Output of a DFT surrogate.

With ML-r2SCAN+rVV10, we obtain for La(111) on AlPO4(10−12) (berlinite structure) (remark: this method failed a lab check) an interfacial cleavage energy of 1.37 J m-2.